Machine-learning estimates, not calculations

| Compound | Method | Work of separation [J/m²] |
|---|---|---|
| P6222 TaGe2(10-10) on I4/mcm Mo5Si3(110) | ML-estimated r2SCAN+rVV10 | 3.5 |